Crystal	Theory	Remark	Modulus of elasticity in tension [GPa]
a-Ta0.51La0.49O2.01	ML-r²SCAN+rVV10	a learned potential made the glass	85
a-Te0.29Se0.27Zr0.26Sb0.18	ML-r²SCAN+rVV10	a learned potential made the glass	33.3
amorphous Fe82B7Ni11	ML-r2SCAN	a learned potential made the glass; the modulus is about 15% above a fully relaxed glass's	148
amorphous Hf73Ge19Cu8 oxide	ML-r²SCAN+rVV10	a learned potential made the glass	129